Surrogate-model predictions

Pbam Ti9Se2(010) on Pm-3m KMgF3(100) | ML-predicted r²SCAN+rVV10 (remark: this method failed a lab check: work of separation) | interface separation energy 0.51 J/m2
I-42d CuInS2(110) on Pnma SrTa2O6(001) | ML-predicted r²SCAN+rVV10 | interface separation energy 0.53 J/m2
I-42m Cu2ZnGeS4(110) on C2221 Y3TaO7(100) | ML-predicted r²SCAN+rVV10 | interface separation energy 0.82 J/m2
CuZn(110)/Sb₂O₃(100) | ML-predicted r²SCAN+rVV10 (remark: this method failed a lab check: a work of adhesion's change between two substrates) | work of interfacial separation per unit area 0.28 J/m2
hexagonal Tb(0001) with a cubic LaZn(110) overlayer | ML-predicted r²SCAN+rVV10 | interface separation energy 2.03 J/m2
Pb(001)/SrMoO₃(110) | ML-predicted r²SCAN+rVV10 (remark: this method has passed no lab check, and failed one on pairs that react) | work of interfacial separation per unit area 0.67 J/m2
rhombohedral LaAlO₃(011̄2) with a cubic LaRh₂(110) overlayer | ML-predicted r²SCAN+rVV10 (remark: this method failed a lab check: work of separation) | interface separation energy 1.83 J/m2
monoclinic Zn₃Mo₂O₉(001) with a cubic HoTl(110) overlayer | ML-predicted r²SCAN+rVV10 (remark: this method failed a lab check: work of separation) | interface separation energy 2.23 J/m2